Properties predicted by machine learning for real and hypothetical materials

ML-r2SCAN+rVV10 predicts that CuSm2CsTe4 in Fmmm has an effective mass of a hole (m*_h) of 0.52 m_e. ML-r2SCAN+rVV10 predicts that NaAlP in P21 has an effective mass of a hole (m*_h) of 0.96 m_e. ML-r2SCAN+U+rVV10 predicts that Pb3Ni3Nb2CaLi4O20 in P-42_1m has an effective mass of a hole (m*_h) of 3.05 m_e. ML-r2SCAN+rVV10 predicts that CsLaZnSe3 in Cmcm has an effective mass of a hole (m*_h) of 1.17 m_e. ML-r2SCAN+rVV10 gives C10H16MgO14 in P2/m an effective mass of a hole (m*_h) of 5.4 m_e. ML-r2SCAN+U gives Cd3CoFe8O16 in P-4m2 an effective mass of a hole (m*_h) of 2.28 m_e. ML-r2SCAN+U gives NiFe7V2Ca4As6O39 in C2/m an effective mass of a hole (m*_h) of 6.0 m_e. ML-r2SCAN meta-GGA gives Cs4PdP2O8 in P-1 an effective mass of a hole (m*_h) of 18.6 m_e. ML-r2SCAN meta-GGA gives SrFeO(BO3) in Pbam an effective mass of a hole (m*_h) of 3.17 m_e. ML-r2SCAN meta-GGA gives Zn4MgSe5 in I-4m2 an effective mass of a hole (m*_h) of 0.85 m_e. ML-r2SCAN meta-GGA predicts that Na2ZnGeSe4 in Pc has an effective mass of a hole (m*_h) of 1.19 m_e. ML-r2SCAN meta-GGA gives KMgN2H3 in Pnma an effective mass of a hole (m*_h) of 1.94 m_e. ML-r2SCAN+U+rVV10 gives FeK4Cl6F in F-43m an effective mass of a hole (m*_h) of 7.0 m_e. ML-r2SCAN+rVV10 predicts that NbTeCl in R3m has an effective mass of a hole (m*_h) of 3.06 m_e. ML-r2SCAN meta-GGA predicts that BaHgNa2F8 in Cmmm has an effective mass of a hole (m*_h) of 10.0 m_e. ML-r2SCAN+U gives NiRbCs2F6 in I4/mmm an effective mass of a hole (m*_h) of 5.3 m_e.